Machine-learning estimates, not calculations

Formula  Symmetry  Case  Functional  Result
zinc-blende ZnS  #216  complex of Hf replacing Zn and Mo replacing Zn (Hf_Zn–Mo_Zn)  ML-estimated HSE06  binding energy Eb for Hf_Zn• + Mo_Zn× → (Hf_Zn-Mo_Zn)• (energy released on pairing) 0.59 eV
monoclinic HfO₂  -  complex of Mo replacing Hf and Si replacing Hf (Mo_Hf–Si_Hf)  ML-HSE06  binding energy Eb for Mo_Hf•• + Si_Hf• → (Mo_Hf-Si_Hf)••• (energy released on pairing) 0.21 eV
wurtzite ZnO  P63mc  As on Zn's site next to La on Zn's site  ML-estimated HSE06  binding energy Eb for As_Zn•• + La_Zn• → (As_Zn-La_Zn)••• (energy released on pairing) -0.76 eV
diamond cubic Si  Fd-3m  interstitial N next to interstitial Ni  ML-HSE06  binding energy Eb for Nᵢ• + Niᵢ× → (Nᵢ-Niᵢ)• (energy released on pairing) 0.76 eV
4H-SiC  P63mc  Be on Si's site next to In on C's site  ML-estimated HSE06  binding energy Eb for Be_Si′′ + In_C× → (Be_Si-In_C)′′ (energy released on pairing) 1.44 eV
zinc-blende SiGe  -  complex of P replacing Si and the N interstitial (P_Si–Nᵢ), alloy with ordered site occupancy  ML-predicted HSE06  binding energy Eb for P_Si• + Nᵢ× → (P_Si-Nᵢ)• (energy released on pairing) 0.26 eV
zinc-blende GaP  F-43m  F on P's site next to Y on Ga's site  ML-estimated HSE06  binding energy Eb for Fermi energy at mid-gap (energy released on pairing) 1.13 eV
ZrSiO₄  #141  complex of Al replacing Si and Y replacing Zr (Al_Si–Y_Zr)  ML-HSE06  binding energy Eb for Fermi energy at the valence band edge (energy released on pairing) 0.34 eV
GaN  -  complex of La replacing Ga and the N vacancy (La_Ga–V_N)  ML-estimated HSE06  binding energy Eb for La_Ga× + V_N• → (La_Ga-V_N)• (energy released on pairing) 0.99 eV
monoclinic Ga₂O₃  -  complex of K replacing Ga and the Ni interstitial (K_Ga–Niᵢ)  estimated HSE06  binding energy Eb for neutral defects (energy released on pairing) 5.09 eV
low quartz (SiO₂)  -  complex of Be replacing Si and the K interstitial (Be_Si–Kᵢ)  ML-estimated HSE06  binding energy Eb for Be_Si× + Kᵢ• → (Be_Si-Kᵢ)• (energy released on pairing) 1.2 eV
beta-Si₃N₄  #176  complex of P replacing Si and Te replacing N (P_Si–Te_N)  surrogate HSE06  binding energy Eb for P_Si′′′ + Te_N′ → (P_Si-Te_N)′′′′ (energy released on pairing) 1.76 eV
rutile GeO₂  #136  complex of Nb replacing Ge and Nb replacing Ge (Nb_Ge–Nb_Ge)  ML-estimated HSE06  binding energy Eb for Nb_Ge• + Nb_Ge• → (Nb_Ge-Nb_Ge)•• (energy released on pairing) -0.15 eV
θ-Al₂O₃  #12  complex of Y replacing Al and the Ni interstitial (Y_Al–Niᵢ)  ML-HSE06  binding energy Eb for Y_Al× + Niᵢ• → (Y_Al-Niᵢ)• (energy released on pairing) 0.22 eV
rhombohedral LaAlO₃  -  complex of Ca replacing La and Mo replacing La (Ca_La–Mo_La)  surrogate HSE06  binding energy Eb for Fermi energy at the valence band edge (energy released on pairing) 0.13 eV
InGaZnO₄  #10  complex of Ge replacing Ga and the O vacancy (Ge_Ga–V_O), alloy with ordered site occupancy  ML-estimated HSE06  binding energy Eb for Fermi energy at the conduction band edge (energy released on pairing) 0.27 eV
c-In₂O₃  -  complex of Ca replacing In and P replacing O (Ca_In–P_O)  estimated HSE06  binding energy Eb for Ca_In′ + P_O• → (Ca_In-P_O)× (energy released on pairing) 0.64 eV
monoclinic ZrO₂  #14  complex of the Zr vacancy and the F interstitial (V_Zr–Fᵢ)  ML-HSE06  binding energy Eb for V_Zr′′′′ + Fᵢ′ → (V_Zr-Fᵢ)′′′′′ (energy released on pairing) 0.09 eV
α-SnO  P4/nmm  P on Sn's site next to interstitial Li  ML-predicted HSE06  binding energy Eb for P_Sn• + Liᵢ• → (P_Sn-Liᵢ)•• (energy released on pairing) 0.17 eV
HfSiO₄  #141  complex of La replacing Si and the Si vacancy (La_Si–V_Si)  ML-estimated HSE06  binding energy Eb for La_Si′ + V_Si′′ → (La_Si-V_Si)′′′ (energy released on pairing) 1.17 eV
tetragonal SrTiO3  I4/mcm  interstitial Be next to interstitial H  ML-estimated HSE06  binding energy Eb for neutral defects (energy released on pairing) -0.03 eV
InP  -  complex of Li replacing In and the Fe interstitial (Li_In–Feᵢ)  ML-HSE06  binding energy Eb for Li_In′ + Feᵢ•• → (Li_In-Feᵢ)• (energy released on pairing) 1.69 eV
zinc-blende ZnSe  F-43m  As on Zn's site next to interstitial Se  estimated HSE06  binding energy Eb for As_Zn′ + Seᵢ× → (As_Zn-Seᵢ)′ (energy released on pairing) 0.74 eV
zinc-blende GaAs  F-43m  P on As's site next to P on As's site  estimated HSE06  binding energy Eb for neutral defects (energy released on pairing) -0.01 eV